Estimates for ideal, clean interfaces

cubic Pt (100) covered by tetragonal FePt (100)
functional: surrogate r2SCAN+rVV10
work of separation: 5.17 J/m^2